Learned estimates of DFT results for materials that may not exist (not simulated directly):

[ML-r²SCAN] ScZn12 on a 6H-SiC(000-1) substrate: interface energy per unit area = 1.76 J/m2
[ML-r²SCAN] GdSi2 on an InGaP2(110) substrate: interface energy per unit area = -0.38 J/m2
[ML-r²SCAN] ZrCu5 on 3C-SiC(110): interface energy per unit area = 1.80 J/m2
[ML-r²SCAN] LaCu2 on a ZnS(001) substrate: interface energy per unit area = -1.78 J/m2
[ML-r²SCAN] V2AlC on AlGaN2(10-10): interface energy per unit area = 0.89 J/m2
[ML-r²SCAN] Er on a 6H-SiC(0001) substrate: interface energy per unit area = 0.65 J/m2
[ML-r²SCAN] ScIr2 on a Si(111) substrate, with interfacial S: interface energy per unit area = -0.63 J/m2
[ML-r²SCAN] TiGe2 on a β-Ga2O3(-201) substrate: interface energy per unit area = -1.31 J/m2
[ML-r²SCAN] ZrAl3 on a CdS(0001) substrate: interface energy per unit area = 0.16 J/m2
[ML-r²SCAN] IrGa on an InGaP2(001) substrate: interface energy per unit area = 0.63 J/m2
[ML-r²SCAN] WNi4 on an AlGaAs2(110) substrate: interface energy per unit area = 0.90 J/m2
[ML-r²SCAN] ErGa2 on a GaAs(100) substrate: interface energy per unit area = 0.23 J/m2